# A fitted model's guesses for possibly hypothetical materials (not first-principles results)

ML-r2SCAN run on EuAg in Pnma, #62 finished: rms electron group velocity at E_F = 4.08 ×10⁵ m/s
ML-r2SCAN run on PaScS3 in Pnma, #62 finished: rms electron group velocity at E_F = 1.24 ×10⁵ m/s
ML-r2SCAN run on MoCrMn4 in F-43m, #216 finished: rms electron group velocity at E_F = 1.45 ×10⁵ m/s
ML-r2SCAN run on Hf4TeIn in P4/mmm, #123 finished: rms electron group velocity at E_F = 3.97 ×10⁵ m/s